Surrogate-model predictions for possibly hypothetical materials

Within ML-r2SCAN, cubic Rh3HoO (#221) (remark: without LO-TO splitting) is found to have a highest zone-center phonon frequency of 397 cm⁻¹. Sr2Al4Si5O18 (Imm2) was studied in ML-r2SCAN+U and HSE06, where its electronic permittivity equals 2.4.